Properties predicted by machine learning for real and hypothetical materials.

Y<sub>2</sub>GeMoO<sub>8</sub> in I-4 | ML-r2SCAN | hole mass 5.0 m0
a-Sb-S-Ge-Ga (30 at.% S, 25 at.% Ge and 11 at.% Ga, balance Sb) | ML-HSE06 (remark: a learned potential made the glass) | predicted E<sub>g</sub> excluding tail states 1.52 eV
amorphous SiO<sub>2</sub>/HfO<sub>2</sub> interface modified by an oxide layer of 50 at.% Ce and 50 at.% Ti on a cation basis | ML-r2SCAN (remark: a learned potential made the glass; this method failed a lab check; the HfO2 is largely crystalline) | ΔV<sub>T</sub> -0.388 V
amorphous silicon lanthanum oxide (Si<sub>0.78</sub>La<sub>0.22</sub>O<sub>1.89</sub>) | ML-r2SCAN (remark: a learned potential made the glass) | predicted E<sub>gap</sub> (incl. tail states) 4.52 eV
(0001)-oriented TaNb<sub>2</sub>GeC<sub>2</sub> surface in P6<sub>3</sub>/mmc | an ML model of the study of adsorption in HSE06 (starting from r²SCAN's structures) | nitrogen adsorption energy calculated with the HSE06 hybrid functional -2.09 eV
Ti<sub>4</sub>TaNb<sub>2</sub>C<sub>2</sub>N<sub>5</sub> in R-3m, neutral vacancy on the N sublattice, N-rich limit | ML-LDA | formation enthalpy 1.91 eV
(10-11)-oriented Os<sub>5</sub>Pd<sub>2</sub> surface in R-3m | ML-r2SCAN | work function φ 4.95 eV
(100)-oriented ScTi<sub>7</sub>N<sub>8</sub> surface in Fm-3m | ML-r2SCAN | E<sub>surf</sub> 1.48 J/m²
SmYO<sub>3</sub> in Pnma | ML-r2SCAN (remark: without LO-TO splitting) | top zone-centre optical mode 630 1/cm
interface of YIn<sub>0.5</sub>Al<sub>0.5</sub>O<sub>3</sub> with KSbO<sub>3</sub> (substrate: LaAl<sub>0.75</sub>In<sub>0.25</sub>O<sub>3</sub>(001)) | an ML model of a dielectric-dependent hybrid + spin-orbit coupling (remark: this method failed a lab check) | conduction band discontinuity ΔE<sub>c</sub> (positive if higher in KSbO<sub>3</sub>) -4.04 eV
a-SiO<sub>2</sub>/Al<sub>3</sub>Co interface | ML-r2SCAN (remark: a learned potential made the glass) | work of separation W<sub>sep</sub> without relaxation 0.60 J/m²
amorphous SiO<sub>2</sub>/HfO<sub>2</sub> interface modified by a layer of boron oxide | ML-r2SCAN (remark: a learned potential made the glass; this method failed a lab check; the HfO2 is largely crystalline) | ΔV<sub>T</sub> -0.140 V